| Crystal | Space group | Functional | Remark | Result |
|---|---|---|---|---|
| largely disordered Mg deposited on a-Al2O3 | - | ML-r2SCAN | a learned potential made the glass; this method failed a lab check | effective work function (EWF) 3.30 eV |
| triclinic Sr3ThTe7 | P-1, triclinic | ML-HSE06 | - | predicted band-gap energy 1.11 eV |